Surrogate-model predictions

CaCN<sub>2</sub>(01-12) deposited on CaGe<sub>2</sub>O<sub>5</sub>(10-1)
functional: surrogate r2SCAN+rVV10
W<sub>sep</sub>: 0.92 J/m2

Rh(001)/N-terminated Ti<sub>3</sub>AlN(001) stack
functional: surrogate r2SCAN+rVV10
remark: this method has passed no lab check, and failed one on pairs that react
W<sub>sep</sub>: 4.73 J/m2

YGe(010) deposited on Ni(111)
functional: surrogate r2SCAN+rVV10
W<sub>sep</sub>: 3.49 J/m2

Co<sub>2</sub>FeAl(110) deposited on WSi<sub>2</sub>(110)
functional: surrogate r2SCAN+rVV10
W<sub>sep</sub>: 4.25 J/m2

Gd<sub>2</sub>BiO<sub>2</sub>(001) deposited on MoSi<sub>2</sub>(110)
functional: surrogate r2SCAN+rVV10
W<sub>sep</sub>: 2.7 J/m2

HfB<sub>2</sub>(10-11) deposited on KErTe<sub>2</sub>(11-20)
functional: surrogate r2SCAN+rVV10
remark: this method failed a lab check: work of separation
W<sub>sep</sub>: 1.14 J/m2

Pd(111)/B-terminated MgB<sub>2</sub>(0001) stack
functional: surrogate r2SCAN+rVV10
remark: this method has passed no lab check, and failed one on pairs that react
W<sub>sep</sub>: 4.36 J/m2

BaNbO<sub>3</sub>(100) deposited on Ni<sub>3</sub>B(001)
functional: surrogate r2SCAN+rVV10
W<sub>sep</sub>: 2.57 J/m2

Pnma MoGe2(101) on P42/nmc HfO2(100)
functional: surrogate r2SCAN+rVV10
remark: this method failed a lab check: work of separation
W<sub>sep</sub>: 1.53 J/m2

TmIn<sub>3</sub>(100) deposited on NiS(11-20)
functional: surrogate r2SCAN+rVV10
W<sub>sep</sub>: 2.19 J/m2

Pm-3m Ti3InN(100) on F-43m InP(100)
functional: surrogate r2SCAN+rVV10
remark: this method failed a lab check: work of separation
W<sub>sep</sub>: 3.39 J/m2

Ti<sub>8</sub>C<sub>5</sub>(01-12) deposited on Mo<sub>2</sub>N(001)
functional: surrogate r2SCAN+rVV10
W<sub>sep</sub>: 4.98 J/m2

Pd<sub>4</sub>Se(100) deposited on RuO<sub>2</sub>(101)
functional: surrogate r2SCAN+rVV10
W<sub>sep</sub>: 2 J/m2

P63/mmc Ti3AlC2(0001) on Pm-3m Fe4N(100)
functional: surrogate r2SCAN+rVV10
W<sub>sep</sub>: 4.17 J/m2

TaP(101) deposited on YPd<sub>3</sub>(100)
functional: surrogate r2SCAN+rVV10
W<sub>sep</sub>: 3.6 J/m2

MgPd(111) deposited on ScRh<sub>3</sub>(100)
functional: surrogate r2SCAN+rVV10
W<sub>sep</sub>: 3.3 J/m2

Pm-3m HoTl(110) on P-31m Ta2N(10-10)
functional: surrogate r2SCAN+rVV10
W<sub>sep</sub>: 3.09 J/m2

P63/mmc Tb(10-10) on Fm-3m TaC(100)
functional: surrogate r2SCAN+rVV10
W<sub>sep</sub>: 2.72 J/m2

MoB<sub>2</sub>(10-11) deposited on HfTe<sub>5</sub>(021)
functional: surrogate r2SCAN+rVV10
W<sub>sep</sub>: 1.95 J/m2

ScAl<sub>3</sub>(110) deposited on TiB<sub>2</sub>(10-12)
functional: surrogate r2SCAN+rVV10
W<sub>sep</sub>: 3.35 J/m2

Nb<sub>5</sub>Te<sub>4</sub>(100) deposited on YB<sub>12</sub>(100)
functional: surrogate r2SCAN+rVV10
W<sub>sep</sub>: 0.91 J/m2

LuIr<sub>2</sub>(110) deposited on Rb<sub>2</sub>Te(110)
functional: surrogate r2SCAN+rVV10
remark: this method failed a lab check: work of separation
W<sub>sep</sub>: 1.1 J/m2

TiGe<sub>2</sub>(010) deposited on LaGa<sub>2</sub>(0001)
functional: surrogate r2SCAN+rVV10
W<sub>sep</sub>: 2.3 J/m2

P6/mmm LaGa2(0001) on I41/amd BaCu2O2(100)
functional: surrogate r2SCAN+rVV10
remark: this method failed a lab check: work of separation
W<sub>sep</sub>: 1.64 J/m2

V<sub>3</sub>Si(110) deposited on YGa<sub>2</sub>(10-11)
functional: surrogate r2SCAN+rVV10
W<sub>sep</sub>: 3.27 J/m2

Re(0001)/LiGaO<sub>2</sub>(100) stack
functional: surrogate r2SCAN+rVV10
remark: this method failed a lab check: a work of adhesion's change between two substrates
W<sub>sep</sub>: 1.97 J/m2

YB<sub>12</sub>(111) deposited on BeO(0001)A
functional: surrogate r2SCAN+rVV10
remark: this method failed a lab check: work of separation
W<sub>sep</sub>: 3.17 J/m2

Co<sub>2</sub>B(101) deposited on Cu<sub>15</sub>Si<sub>4</sub>(110)
functional: surrogate r2SCAN+rVV10
W<sub>sep</sub>: 3.84 J/m2

P4/mbm Nb3Si2(100) on P6/mmm VB2(10-12)
functional: surrogate r2SCAN+rVV10
W<sub>sep</sub>: 4.16 J/m2

Mo<sub>3</sub>Al<sub>2</sub>C(100) deposited on BaS<sub>3</sub>(001)
functional: surrogate r2SCAN+rVV10
remark: this method failed a lab check: work of separation
W<sub>sep</sub>: 2.7 J/m2

Pd(100) deposited on SrZnF<sub>4</sub>(001)
functional: surrogate r2SCAN+rVV10
remark: this method failed a lab check: work of separation
W<sub>sep</sub>: 0.59 J/m2

Al(111)/ZrSiO<sub>4</sub>(101) stack
functional: surrogate r2SCAN+rVV10
remark: this method failed a lab check: a work of adhesion's change between two substrates
W<sub>sep</sub>: 1.15 J/m2